In place of calculations or measurements, all entries below give a machine-learned model's estimate of what the named method would yield. Some random noise has been added.

When the Ag(111)/Ta-ended aluminium diboride-type TaB2(0001) junction incorporating 10.4 Cl atoms per square nanometre (remark: this method has passed no lab check, and failed one on pairs that react) is treated with estimated r2SCAN+rVV10, the relaxed work of separation (impurity left on the energetically preferred surface) is 0.7 J/m².
Within the estimated r2SCAN approximation, the interfacial dopant segregation energy for the LaGe/Si(001) heterointerface hosting an extra N atom between lattice sites (remark: an idealized interface) takes the value -2.4 eV.
With the estimated r2SCAN functional, the relaxed separation energy per unit area for Cr(110) bonded to NiGe(210) (MnP structure) with 12.0 atoms of N per square nanometre in between (remark: not checked against measurements) works out to about 1.2 J/m².
The estimated r2SCAN value of the relaxed film-substrate work of separation for the TiN(001)/HfSi(111) (FeB structure) interface with H at a dose of 2.1e14 cm^-2 (remark: not checked against measurements) is 0.95 J/m2.
According to estimated r2SCAN, the energy of segregation (dopant at the optimal interface site minus dopant in the semiconductor) for interstitial H at the interface of Ta5Si3 on SiGe(001) (remark: an idealized interface) equals about -1.4 eV.
The short answer is that the estimated r2SCAN film-substrate work of separation (including relaxation, with the impurity remaining on the surface where it is more stable) for the interface between Ru(0001) and NbC(001) (rock salt structure) containing 9.3 atoms of O per square nanometre (remark: not checked against measurements) is 1.0 J/m².
Based on estimated HSE06, the pair binding energy (energy of the isolated neutral defects minus that of the neutral pair) for Co at an interstitial site and O occupying one As site in adjacent positions in the In0.5Ga0.5As, with In and Ga in alternate (001) planes (the real alloy is mostly random) lattice is estimated at 0.58 eV.
